ML estimates for real and hypothetical materials (not calculations).

Q: What does ML-r2SCAN+U give for Sr$_{3}$Tl$_{2}$O$_{6}$ (I4/mmm) (at T = 300 K)?
A: The phononic part of the thermal conductivity is 2.0 W/(m K).

Q: What does ML-r2SCAN meta-GGA give for Zn$_{5}$Si$_{2}$O$_{8}$F$_{2}$ (P2$_{1}$/c) (at T = 300 K)?
A: The phononic part of the thermal conductivity is 3.5 W/(m K).

Task: estimate the ML-r2SCAN+U+rVV10 result for MgO$_{2}$ (R$\bar{3}$c) (at T = 300 K).
Answer: phononic part of the thermal conductivity 36 W/(m K)

Q: What does ML-r2SCAN meta-GGA give for Ca$_{2}$SmNbO$_{6}$ (P2$_{1}$/c) (at T = 300 K)?
A: The phononic part of the thermal conductivity is 2.2 W/(m K).